Surrogate-model predictions

{"compound": "Rh2P(111)/Ag(111) interface", "method": "ML-estimated r2SCAN+rVV10", "work of separation per unit area [J/m2]": 2.2}
{"compound": "ZrTe3(001)/Mg2GeO4(110) interface", "method": "ML-estimated r2SCAN+rVV10", "remark": "this method failed a lab check: work of separation", "work of separation per unit area [J/m2]": 0.4}
{"compound": "Re(10-11)/RuO2(100) interface", "method": "ML-estimated r2SCAN+rVV10", "work of separation per unit area [J/m2]": 4}
{"compound": "NiSi2(111)/hexagonal ZnS(0001)B interface", "method": "ML-estimated r2SCAN+rVV10", "remark": "this method failed a lab check: work of separation", "work of separation per unit area [J/m2]": 1.1}